Estimates for ideal, clean interfaces

| formula | functional | remark | work of separation [J/m²] |
|---|---|---|---|
| Fm-3m Fe3Si (111)/Fm-3m LaH2 (111) interface | estimated r²SCAN+rVV10 | - | 2.58 |
| P4_12_12 Ti5Si4 (101)/Pm-3n Mo3Ga (100) interface | estimated r²SCAN+rVV10 | - | 4.41 |
| P6/mmm ThIr5 (10-10)/Im-3m Na (110) interface | estimated r²SCAN+rVV10 | - | 2.09 |
| I-4 Ni3P (100)/R-3m B6P (10-11) interface | estimated r²SCAN+rVV10 | this method failed a lab check: work of separation | 3.5 |
| P-3m1 CaZn2P2 (0001)/R3m InSe (0001) interface | estimated r²SCAN+rVV10 | - | 0.46 |
| Fm-3m Yb (100)/C2/c Cu6Sn5 (001) interface | estimated r²SCAN+rVV10 | - | 2.12 |
| P4_132 Ta3Al2C (100)/Pbam Y4C5 (110) interface | estimated r²SCAN+rVV10 | - | 3.17 |
| Pm-3n V3Sn (110)/Pm-3m CoAl (110) interface | estimated r²SCAN+rVV10 | - | 4.64 |
| P-43m Cu3VS4 (110)/Pnma CaTiO3 (100) interface | estimated r²SCAN+rVV10 | - | 0.89 |
| I-4 Ti3Ge (101)/P-6m2 MoP (0001) interface | estimated r²SCAN+rVV10 | - | 4.35 |
| R3m GeTe (11-20)/P4_2/nmc HfO2 (100) interface | estimated r²SCAN+rVV10 | - | 0.68 |
| R3m GeTe (11-20)/F-43m BeS (110) interface | estimated r²SCAN+rVV10 | - | 0.3 |
| P-3m1 Co2AlSi2 (0001)/R3m KNO3 (11-20) interface | estimated r²SCAN+rVV10 | this method failed a lab check: work of separation | 0.57 |
| P4/mmm BaNb4O6 (001)/Fm-3m KH (110) interface | estimated r²SCAN+rVV10 | this method failed a lab check: work of separation | 1.65 |
| Pm-3m Ti3InN(111) on P63/mmc Ru(0001) | estimated r²SCAN+rVV10 | - | 4.98 |
| Fm-3m Au (111)/F-43m ZnTe (100) interface | estimated r²SCAN+rVV10 | this method failed a lab check: work of separation | 0.98 |
| P4/nmm ZrSiS (001)/Cmcm VB (111) interface | estimated r²SCAN+rVV10 | - | 1.5 |
| Pm-3m LaZn (100)/I4_1/a CaWO4 (001) interface | estimated r²SCAN+rVV10 | this method failed a lab check: work of separation | 2.19 |
| I4/mcm Mo2B (001)/Fm-3m MgS (100) interface | estimated r²SCAN+rVV10 | this method failed a lab check: work of separation | 1.96 |
| Fm-3m Cu (111)/Fm-3m PbS (100) interface | estimated r²SCAN+rVV10 | this method failed a lab check: work of separation | 1.34 |
| C2/c LaNbO4 (110)/P-3m1 CaMg2As2 (10-11) interface | estimated r²SCAN+rVV10 | - | 0.83 |
| I4/m Nb21S8 (100)/P6_3/mmc WSe2 (0001) interface | estimated r²SCAN+rVV10 | this method failed a lab check: work of separation | 0.91 |
| P6_3/mmc Dy (10-10)/Pnma ZrGe (010) interface | estimated r²SCAN+rVV10 | - | 2.58 |
| Fm-3m Pb (111)/Cmcm CaAg (010) interface | estimated r²SCAN+rVV10 | - | 1.23 |